| Compound | Symmetry | Functional | Electronic permittivity |
|---|---|---|---|
| Ga$_2$Ca$_3$BaSb$_2$O$_{12}$ | P2$_1$/c, monoclinic | ML-HSE06 hybrid DFT | 3.76 |